# Output of a DFT surrogate for possibly hypothetical materials (not calculations)

When PdScGa4 in P4/mmm is calculated with ML-r2SCAN, the bulk modulus B is 96 GPa. We ran ML-r2SCAN+rVV10 on monoclinic Cr₂NiS₈ in Cm and found that its bulk modulus B is 40.6 GPa.